Estimates, from a fitted model

Columns: ML-estimated bandgap [electron-volts]; ML-estimated melting temperature T_m [K]; ML-estimated modulus of rigidity [gigapascals]; ML-estimated highest phonon frequency [cm-1]
Ho2SnPbS6 = 1.41 1400 30 344
O9PbSi3Sr2 = 4.58 1600 45 1060
RbMn2N3O7 = 2.85 740 16 1327
SrAg1.9K0.1GeSe4 = 1.44 1100 15 279
tetragonal Cu2AlBS3.8Se0.2 (I-4, #82) = 3.46 1400 47 637
Te0.99Se0.01 = 0.35 700 16 149
V1.16Ag2P2.84O11 = 1.98 980 28 1265
In0.6Ga0.4P = 1.84 1300 40 364
Sm4SeO8 = 4.11 2000 52 728
AgAlSnTe4 = 0.95 960 16 297
TbMo2RhO8 = 1.58 1600 45 865
Be0.94Mg0.06H2Se2 = 3.75 660 10 2544
PrSO3 = 5.13 1500 42 931
CuAlS1.05Se0.95 = 3.04 1400 32 430
Cs4Cu0.92Mn0.08Sb2Br12 = 1.25 770 6.9 219
Ba2Mg0.99Ni0.01B2O6 = 6.06 1500 34 1228